The following values are all machine-learning estimates of the named functional's results, rather than calculations or measurements. Some random noise has been added.

For the binding energy (neutral pair from neutral constituents, isolated defects minus complex) of the zirconium–cadmium complex (Zrᵢ–Cd_Ge) in zinc blende SiGe (an ordered alloy), estimated hybrid DFT (HSE06) yields 2.5 eV.
Method: estimated hybrid DFT (HSE06); property: binding energy (positive if they attract) (between neutral defects); structure: the O_Ge-Zn_Ge complex in diamond-cubic germanium; value: 1.36 eV.
For one Fe atom in an interstitial position bound to the dopant-decorated vacancy Se3V in germanium (Ge), estimated hybrid DFT (HSE06) gives the trap binding energy (last interstitial only, all species neutral, positive if trapped) as about 2.06 eV.
For the Eb (energy cost of separating the pair) for neutral defects for Cl on C's site next to Ru on Si's site in 3C-SiC (F-43m), the estimated hybrid DFT (HSE06) value is 3.0 eV.
Within estimated DFT (r2SCAN), the dopant segregation energy (best interface site relative to the semiconductor interior, negative if the interface is preferred) for interstitial W placed at the BaGe (relaxed from COD 2311050)-on-Si (001) interface (remark: an idealized interface) comes to about -0.82 eV.
Density functional theory with estimated r2SCAN+rVV10 puts the relaxed work of separation for a layer of TiN (001) on a substrate of CrB-type NbB (010) with 1/3 ML of O sandwiched between them (remark: this method has passed no lab check, and failed one on pairs that react) at 2.2 J m-2.
If estimated DFT (r2SCAN) is used for Pb (001)/TaN (110) (rock salt type) with a sheet density of 4.6e14 H atoms per cm² between film and substrate (remark: not checked against measurements), the resulting relaxed separation work is about 0.6 J m-2.
For Zn (0001) deposited over 5.6e14 Cr atoms per square centimetre on TiSi₂ (001) (C49 type) (remark: not checked against measurements), estimated DFT (r2SCAN) gives the separation energy per unit area (after relaxation, impurity kept on the side that minimizes the energy) as 2.4 J m-2.
